Estimated by a model fitted to DFT

formula & space group & system & method & remark & (-1/+1) thermodynamic transition level above the valence band edge [eV] \\
\hline
ZrSiO4 & I41/amd & Hf on Zr's site next to P on Si's site & ML-estimated HSE06 & shallow levels aren't counted & 5.45 \\